crystal; space group; system; theory; remark; ionization potential (IP) [eV]
Nd4Si3S12 (11-26) surface; R3c, no. 161; from the bulk band edges; ML-HSE06; 4f levels left out; 6.72
MgBi2F8 (110) surface; C2/m, no. 12; from the bulk band edges; ML-HSE06; -; 8.35
Cs2NpB2O7 (20-1) surface; C2/c, no. 15; from the bulk band edges; ML-r2SCAN; -; 5.03
Al2AsP (001) surface; I-42d, no. 122; from the bulk band edges; ML-r2SCAN; -; 5.75
triclinic CaGe2O5 (011) surface; -; from the bulk band edges; ML-HSE06; -; 7.86
C14F8ZnS5 (11-1) surface; C2/c, no. 15; from the bulk band edges; ML-r2SCAN+rVV10; -; 5.89
B2S3; Cc; (010) surface, from the bulk band edges; ML-HSE06; -; 6.37
MgBrCl (101) surface; P21/m, no. 11; from the bulk band edges; ML-HSE06; -; 8.42
ScCo3Se6; C2/m; (10-1) surface, from the bulk band edges; ML-r2SCAN+U; -; 5.36
SrCa7Mn5Ti3O22 (102) surface; P1, no. 1; from the bulk band edges; ML-r2SCAN+U; -; 4.30
SnGeS2 (100) surface; Cmcm, no. 63; from the bulk band edges; ML-HSE06; -; 4.93
GaGeO3 (10-11) surface; P-31m, no. 162; from the bulk band edges; ML-HSE06; -; 7.55
TlBiF4 (110) surface; P213, no. 198; from the bulk band edges; ML-HSE06; -; 7.17
Cu2BeSiSe4; I-42m; (102) surface, from the bulk band edges; ML-r2SCAN; -; 5.14
GaS2 (010) surface; P-1, no. 2; from the bulk band edges; ML-HSE06; -; 6.01
Na3CoF6 (11-1) surface; P21/c, no. 14; from the bulk band edges; ML-r2SCAN+rVV10; -; 7.23
HfOS (100) surface; P4/nmm, no. 129; from the bulk band edges; ML-HSE06; -; 6.28
Be7SiN6 (111) surface; P-4m2, no. 115; from the bulk band edges; ML-HSE06; -; 5.73
BaSrSi (001) surface; Pnma, no. 62; from the bulk band edges; ML-HSE06; -; 2.17
Sr3Al2N4 (010) surface; Pnma, no. 62; from the bulk band edges; ML-HSE06; -; 2.55
Bi2SiSe5 (110) surface; Cmc21, no. 36; from the bulk band edges; ML-r2SCAN+rVV10; -; 5.43
CuSiF6; P-1; (010) surface, from the bulk band edges; ML-r2SCAN; -; 8.70
NbON; P21/c; (10-2) surface, from the bulk band edges; ML-r2SCAN; -; 6.83
Rb2HfSeS2 (131) surface; Cmcm, no. 63; from the bulk band edges; ML-HSE06; -; 4.78